Learned estimates of DFT results:

We ran ML-r2SCAN+rVV10 on MoCdCuAgSe$_4$ in I$\bar{4}$ and found that its estimated electronic band gap E$_g$ with SOC included is 0.1 eV.